{"formula": "amorphous Y56Si39Ni5 oxide", "xc": "ML-r2SCAN+rVV10", "remark": "a learned potential made the glass", "energy of formation [eV atom⁻¹]": -3.48}
{"formula": "glassy Nb22.4La8.7O68.9", "xc": "ML-r2SCAN+rVV10", "remark": "a learned potential made the glass", "energy of formation [eV atom⁻¹]": -3.13}
{"formula": "amorphous Ti83Ni17 oxide", "xc": "ML-r2SCAN+rVV10", "remark": "a learned potential made the glass", "energy of formation [eV atom⁻¹]": -3.10}
{"formula": "amorphous Te64Sb30Sn6 oxide", "xc": "ML-r2SCAN+rVV10", "remark": "a learned potential made the glass", "energy of formation [eV atom⁻¹]": -1.24}
{"formula": "glassy FeNbB (atomic ratio Fe:Nb:B = 54:5:41)", "xc": "ML-r²SCAN", "remark": "a learned potential made the glass", "energy of formation [eV atom⁻¹]": -0.06}
{"formula": "melt-quenched amorphous HfSiP (atomic ratio Hf:Si:P = 62:22:16)", "xc": "ML-r²SCAN", "remark": "a learned potential made the glass", "energy of formation [eV atom⁻¹]": -0.69}
{"formula": "glassy Si13.1B9.7La7.9Al6.7O62.6", "xc": "ML-r2SCAN+rVV10", "remark": "a learned potential made the glass", "energy of formation [eV atom⁻¹]": -3.10}
{"formula": "melt-quenched amorphous SnB (atomic ratio Sn:B = 65:35, mass density 2.342 g cm⁻³)", "xc": "ML-r2SCAN+rVV10", "remark": "a learned potential made the glass", "energy of formation [eV atom⁻¹]": 0.31}